Cs2NaInSb2 (space group Ibam)
functional: ML-r2SCAN+rVV10
electron effective mass m*: 0.63 m₀

Zn5Si18Hg3As12P4 (space group P-1)
functional: ML-DFT-r2SCAN
electron effective mass m*: 0.41 m₀

Rb2Zn5(HPO4)6·4H2O (space group P-1)
functional: ML-r2SCAN+rVV10
electron effective mass m*: 0.54 m₀

SrScF5 (space group C2/c)
functional: ML-DFT-r2SCAN
electron effective mass m*: 14.3 m₀

Sr2Re6S11 (space group C2/c)
functional: ML-DFT-r2SCAN
electron effective mass m*: 2.8 m₀

Pu2MgTa2MnO10 (space group P212121)
functional: ML-r2SCAN+U
electron effective mass m*: 16.1 m₀

C13H12Bi2O2 (space group P-1)
functional: ML-r2SCAN+rVV10
electron effective mass m*: 2.62 m₀

HfPa2O7 (space group R-3m)
functional: ML-DFT-r2SCAN
electron effective mass m*: 6.7 m₀

CsGdHgS3 (space group Cmcm)
functional: ML-r2SCAN+rVV10
electron effective mass m*: 0.38 m₀

GaSnSe3 (space group P-31m)
functional: ML-r2SCAN+rVV10, without spin-orbit coupling, over all directions
electron effective mass m*: 0.193 m₀

Ba8Sr8MoW7O40 (space group Pnma)
functional: ML-DFT-r2SCAN
electron effective mass m*: 2.9 m₀

ScIn2CrO6 (space group P-1)
functional: ML-r2SCAN+U
electron effective mass m*: 0.43 m₀

MoSe2O4F4 (space group P3m1)
functional: ML-r2SCAN+rVV10
electron effective mass m*: 5.5 m₀

BaLaAuTe3 (space group C2/m)
functional: ML-r2SCAN+rVV10
electron effective mass m*: 0.40 m₀

CdMgSe2 (space group P21)
functional: ML-DFT-r2SCAN
electron effective mass m*: 0.187 m₀

Cu2MnI4 (space group I-42m)
functional: ML-r2SCAN+rVV10
electron effective mass m*: 0.84 m₀

In5S5Br (space group Pmn21)
functional: ML-DFT-r2SCAN
electron effective mass m*: 0.57 m₀

Au2Hf2O5 (space group P4/mbm)
functional: ML-DFT-r2SCAN
electron effective mass m*: 0.53 m₀

Ag3SbS4 (space group I-42m)
functional: ML-DFT-r2SCAN
electron effective mass m*: 0.134 m₀

GePdO4 (space group Cmmm)
functional: ML-r2SCAN+U
electron effective mass m*: 0.48 m₀

Na5Li10Sb3O15 (space group Pbam)
functional: ML-DFT-r2SCAN
electron effective mass m*: 0.52 m₀

C8H11BF4N6O2 (space group P-1)
functional: ML-r2SCAN+rVV10
electron effective mass m*: 6.3 m₀

Ca3CrN4 (space group Pmn21)
functional: ML-DFT-r2SCAN
electron effective mass m*: 3.2 m₀

Ga12Al3BiP16 (space group Pca21)
functional: ML-DFT-r2SCAN
electron effective mass m*: 0.58 m₀

CsRbCdF4 (space group I4mm)
functional: ML-r2SCAN+rVV10
electron effective mass m*: 0.52 m₀

Y3O4I (space group Cmcm)
functional: ML-DFT-r2SCAN
electron effective mass m*: 0.52 m₀

Si44H26 (space group P-1)
functional: ML-r2SCAN+rVV10
electron effective mass m*: 0.65 m₀

MnCdCo2Pt3O11 (space group Pmn21)
functional: ML-r2SCAN+U
electron effective mass m*: 2.42 m₀

Pb2TiO6 (space group P321)
functional: ML-r2SCAN+rVV10
electron effective mass m*: 0.31 m₀

SrCa2Zr12O27 (space group C2/m)
functional: ML-DFT-r2SCAN
electron effective mass m*: 2.04 m₀

Mg2AlW2O8 (space group P-1)
functional: ML-r2SCAN+U
electron effective mass m*: 5.6 m₀

Na4CdAs2 (space group I41/a)
functional: ML-r2SCAN+rVV10
electron effective mass m*: 0.160 m₀